Compound; Theory; Smallest cross-interface atomic separation [angstrom]
hexagonal Zr₂N₂S(0001) deposited on rhombohedral Th₃N₄(0001); ML-r2SCAN+rVV10; 2.10
rhombohedral PtCoO₂(011̄2) deposited on tetragonal CuInS₂(101), fit 2; ML-r2SCAN+rVV10; 2.11
Fm-3m VN(100) on P4/mmm MnIr(101); ML-r2SCAN+rVV10; 2.00
cubic MgAg(100) deposited on tetragonal Pb₂ZrTiO₆(110) [perovskite (100)]; ML-r2SCAN+rVV10; 2.03